SCu3Si2 (C2/m) by ML-DFT-r2SCAN → solar absorptivity of the opaque material 46.6 %
Pt4Ga3Ca (P4/mmm) by ML-DFT-r2SCAN → solar absorptivity of the opaque material 36.1 %
Nd2ZrScTl6Rh6 (P3m1) by ML-DFT-r2SCAN → solar absorptivity of the opaque material 43.2 %
Y3Ga4Al7 (C2/m) by ML-DFT-r2SCAN → solar absorptivity of the opaque material 33.6 %
Sc5Hf2N7 (C2/m) by ML-DFT-r2SCAN → solar absorptivity of the opaque material 47.4 %
PdMoRh6 (P4/mmm) by ML-DFT-r2SCAN → solar absorptivity of the opaque material 22.6 %
Ca8YGe4Pd3 (P-3m1) by ML-DFT-r2SCAN → solar absorptivity of the opaque material 50.0 %
PNb6Sn6 (P6/mmm) by ML-DFT-r2SCAN → solar absorptivity of the opaque material 44.4 %
CuMg4In2 (P42/mnm) by ML-DFT-r2SCAN → solar absorptivity of the opaque material 19.8 %
yttrium disilicide (YSi2) (I41/amd) by ML-DFT-r2SCAN → solar absorptivity of the opaque material 33.0 %
BaMg4Nb (R-3) by ML-DFT-r2SCAN → solar absorptivity of the opaque material 38.9 %
Sc3Zr3NiTe2 (P-62m) by ML-DFT-r2SCAN → solar absorptivity of the opaque material 46.3 %